Estimated by a model fitted to DFT

At the surrogate r2SCAN+rVV10 level, the Ti2N (110) (P42/mnm)/La2SiO5 (100) (P21/c) interface (remark: this method failed a lab check: work of separation) shows a work of separation of 1.43 J/m².
According to surrogate r2SCAN+rVV10, the TiSi2 (111) (Fddd)/LaOCl (001) (P4/nmm) interface (remark: this method failed a lab check: work of separation) has a work of separation of 0.27 J/m².
According to surrogate r2SCAN+rVV10, the MgTi2O5 (110) (Cmcm)/ZrO2 (100) (Pca21) interface has a work of separation of 1.6 J/m².
According to surrogate r2SCAN+rVV10, the TiB2 (0001) (P6/mmm)/ThP (100) (Fm-3m) interface has a work of separation of 3.04 J/m².
According to surrogate r2SCAN+rVV10, the YMg (100) (Pm-3m)/Sc2Si2O7 (110) (C2/m) interface (remark: this method failed a lab check: work of separation) has a work of separation of 1.37 J/m².
According to surrogate r2SCAN+rVV10, Fm-3m VH2(111) on R-3m Sb(0001) has a work of separation of 0.59 J/m².
At the surrogate r2SCAN+rVV10 level, the GaSb (110) (F-43m)/GaP (110) (F-43m) interface shows a work of separation of 0.81 J/m².
According to surrogate r2SCAN+rVV10, the Ti3AlC (100) (Pm-3m)/SrO (100) (Fm-3m) interface (remark: this method failed a lab check: work of separation) has a work of separation of 1.23 J/m².
According to surrogate r2SCAN+rVV10, Fd-3m LuRh2(111) on Fd-3m YPt2(111) has a work of separation of 4.77 J/m².
According to surrogate r2SCAN+rVV10, the GdSb (100) (Fm-3m)/Ti8C5 (0001) (R-3m) interface has a work of separation of 2.84 J/m².
At the surrogate r2SCAN+rVV10 level, R-3m KLaTe2(01-12) on Pnnm RuSb2(010) shows a work of separation of 0.64 J/m².
According to surrogate r2SCAN+rVV10, the Bi2Ru2O7 (111) (Fd-3m)/Ag (111) (Fm-3m) interface has a work of separation of 1.15 J/m².